K2CaP4O12 [P21, No. 4] was studied in ML-PBE0, of the electrons alone, at long wavelengths, where its birefringence equals 0.01. Cu3TiTa3O11 [C2/c] was studied in ML-HSE06 hybrid DFT, where its birefringence equals 0.09. Ca3Fe2O6 [I4/mmm, No. 139] was studied in ML-HSE06 hybrid DFT, where its birefringence equals 0.08. Within ML-HSE06 hybrid DFT, Zn2Cu10GeO14 [P321, No. 150] is found to have a birefringence of 0.14. CaAcFeMoO6 [Pc, No. 7] was studied in ML-HSE06, on the structure from r2SCAN+U, of the electrons alone, at long wavelengths, where its birefringence equals 0.16. Within ML-HSE06 hybrid DFT, Na2MnGeS4 [I-4, No. 82] is found to have a birefringence of 0.06. ZnSO3·5H2O [P1, No. 1] was studied in ML-HSE06, on the structure from r2SCAN, of the electrons alone, at long wavelengths, where its birefringence equals 0.04. Within ML-HSE06 hybrid DFT, SrMnSbF [P4/nmm, No. 129] is found to have a birefringence of 0.55.